Estimates, from a fitted model

entry: BO | ML-estimated second-order elastic constant C13 | 13.8 gigapascals